All values below are estimates from a machine-learned model of what the named method would give, not calculations or measurements. Some random noise has been added.

We report the ML-estimated DFT (r2SCAN) segregation energy (dopant energy at the best interface site minus that inside the semiconductor) for the Ni_i defect where Er5Si3 meets silicon(100) (remark: an idealized interface) as -1.4 eV.
Checked the ML-estimated DFT (r2SCAN) interfacial dopant segregation energy for substitutional zinc at the interface of gold on germanium(111) (remark: an idealized interface) and got about 0.0 eV.
The value we adopt for the ML-estimated DFT (r2SCAN) segregation energy (best interface site versus semiconductor bulk, negative values favour pile-up) of the Ca5Ge3 (relaxed from COD 1525750)/silicon(110) interface with interstitial zirconium (remark: an idealized interface) is -1.1 eV.
This section concerns a substitutional beryllium atom at the PdSn/silicon(111) interface (remark: an idealized interface), whose interface segregation energy in ML-estimated DFT (r2SCAN) is -1.69 eV.
As for the a-Hf0.7Al0.3O1.59N0.18/SiGe(100) heterointerface hosting interstitial lithium (remark: an idealized interface; a learned potential made the glass), the segregation energy (minimum dopant energy over interface sites minus its energy within the semiconductor) with ML-estimated DFT (r2SCAN) comes out at -2.1 eV.
The ML-estimated DFT (r2SCAN) value of the segregation energy per dopant atom for an interstitial gold atom at the Zr5Pb3/silicon(100) interface (remark: an idealized interface) is -2.75 eV.
The ML-estimated DFT (r2SCAN) data give the dopant segregation energy for one germanium atom in place of a host Si atom located at the silicon(100)/CaGe boundary (remark: an idealized interface) as about -0.2 eV.
As for a substitutional carbon atom located at the silicon(100)/ytterbium (fcc) boundary (remark: an idealized interface), the solute segregation energy (energy with the dopant at its preferred interface site less that with it in the semiconductor) with ML-estimated DFT (r2SCAN) comes out at 0.1 eV.
At the ML-estimated DFT (r2SCAN) level, the best-site segregation energy for interstitial iron at the interface that SiGe(100) forms with europium (bcc) (remark: an idealized interface) is -2.9 eV.
The ML-estimated DFT (r2SCAN) data give the segregation energy (best interface site versus semiconductor bulk, negative values favour pile-up) for the boron interstitial sitting between the a-SiO1.22N0.52 film and the silicon(100) surface (remark: an idealized interface; a learned potential made the glass) as -2.6 eV.
Going by ML-estimated DFT (r2SCAN), the dopant segregation energy (best interface site relative to the semiconductor interior, negative if the interface is preferred) for a single zinc atom replacing Si at the buried interface of Re2P-covered silicon(100) (remark: an idealized interface) should be -2.1 eV.
The ML-estimated DFT (r2SCAN) value of the segregation energy (dopant energy at the best interface site minus that inside the semiconductor) for interstitial fluorine sitting between the a-Ta0.7Ga0.3O2.2 film and the silicon(100) surface (remark: an idealized interface; a learned potential made the glass) is about -0.9 eV.
The ML-estimated DFT (r2SCAN) data give the segregation energy per dopant atom for one antimony atom in place of a host Si atom at the interface of silicon(110) with an overlayer of dimolybdenum carbide (remark: an idealized interface) as -0.92 eV.
Note on an interstitial iron atom at the interface that silicon(111) forms with HfIr3 (relaxed from COD 1522740) (remark: an idealized interface): interfacial dopant segregation energy with ML-estimated DFT (r2SCAN) is about -2.47 eV.
